compound; functional; remark; modulus of elasticity [GPa]
amorphous Hf74Ge14Ba12 oxide; ML-r2SCAN+rVV10; a learned potential made the glass; 114